crystal  space group  case  method  remark  result
monoclinic Na2LaSbS4  C2, monoclinic  -  ML-r2SCAN+rVV10 shifted to the HSE06 gap  -  birefringence (λ = 589 nm) 0.40
orthorhombic LiIr2In2Ge2  Cmce, orthorhombic  -  ML-r2SCAN  -  density of states at the Fermi level 0.305 per eV per atom
monoclinic AuSn5Ge  Pm, monoclinic  -  ML-r2SCAN  -  lowest plasmon energy 13.6 eV
hexagonal C9H14MgN5S3  P63/m, hexagonal  -  ML-r2SCAN+rVV10  -  vl 4.51 km/s
monoclinic Tl2Te3  Cc, monoclinic  -  ML-r2SCAN shifted to the HSE06 gap  -  direct absorption coefficient at 589 nm 52.0 per μm
Sr4ZnO5  P21  at 300 K  ML-r2SCAN  -  τ_median of heat-conducting phonons 9.3 ps
monoclinic Li3Co(CO3)(PO4)  P21, monoclinic  -  ML-r2SCAN+U  -  estimated derivative of the smallest direct gap with respect to ln V 0.76 eV
rhombohedral Sr2Ta2Zn5GaAu4  R-3m, rhombohedral  -  ML-r2SCAN  -  ρλ product along the least favorable axis 77 ×10⁻¹⁶ Ω m²
Ba2SrAs2  Cmc21  N on As's site, in the growth that favours it most  ML-r2SCAN+rVV10 with HSE06 band edges  further charges may be stable  formation energy at the VBM for charge state 0 1.51 eV
tetragonal Ba3ScIn4  P4/mmm, tetragonal  -  ML-r2SCAN  -  ε2 at 1.5 eV excluding the intraband (Drude) term 19.3
tetragonal ordered Ba2Ga0.5Al0.5  P4/mmm, tetragonal  -  ML-r2SCAN  probably metallic, and in good metals electrons carry most of the heat  κ_min 0.264 W/mK
tetragonal TeCdH4  I41/amd, tetragonal  at 300 K  ML-r2SCAN+U  -  CV per unit volume 1.36 MJ/(m³ K)
monoclinic YSi3Pt3Au3O18  C2, monoclinic  -  ML-HSE06  -  index of refraction 2.20
monoclinic La10Cu5Sn2Bi3  P21, monoclinic  -  ML-r2SCAN  -  ε2 at 3 eV excluding the intraband (Drude) term 11.8
orthorhombic NaGa(SeO3)2  Pnma, orthorhombic  at 300 K  ML-r2SCAN  -  CV per unit volume 2.44 MJ/(m³ K)
K3NaBr4  Fm-3m  -  ML-r2SCAN  -  optical birefringence 0.000
rhombohedral Sc6CrO12  R-3, rhombohedral  -  ML-r2SCAN shifted to the HSE06 gap  -  ordinary index no at 589 nm (E ⊥ c) 3.29
tetragonal Y2CoPt  P4/mmm, tetragonal  -  ML-r2SCAN  -  reflectance at a wavelength of 650 nm 49.5 %
monoclinic Na9Ac3CuO10  P21/c, monoclinic  -  ML-r2SCAN  -  modulus of elasticity 90 GPa
Re7H14NF46  P21/c  -  ML-r2SCAN+rVV10 shifted to the HSE06 gap  -  estimated absorption threshold measured from the band-gap energy 0.018 eV
tetragonal Hf4NC3  I4/mmm, tetragonal  -  ML-r2SCAN  -  ε2 at 3 eV excluding the intraband (Drude) term 9.5
monoclinic Nb2NiGa3  Cm, monoclinic  -  ML-r2SCAN  -  C_abs/V of a small sphere in water (400–700 nm) 11.5 μm²/μm³
Sr2CdP2  I-42d  -  ML-r2SCAN  -  crystal binding energy relative to isolated atoms 3.32 eV/atom
orthorhombic K2TiP2  Ibam, orthorhombic  -  ML-r2SCAN+rVV10  -  lattice vibrational free energy at 200 K 8.5 meV per atom